Estimates for ideal, clean interfaces

At the surrogate r2SCAN+rVV10 level, lithium (100) on a strontium fluoride (110) substrate (remark: this method failed a lab check: work of separation) shows an ideal work of separation of 0.69 J/m^2. According to surrogate r2SCAN+rVV10, silver (111) on a zirconium (10-11) substrate has an ideal work of separation of 2.73 J/m^2. According to surrogate r2SCAN+rVV10, lead (001) bonded to WC-terminated ditungsten carbide (110) (remark: this method has passed no lab check, and failed one on pairs that react) has an ideal work of separation of 1.8 J/m^2. According to surrogate r2SCAN+rVV10, vanadium nitride (100) on a NbPd₃ (112) substrate has an ideal work of separation of 2.37 J/m^2.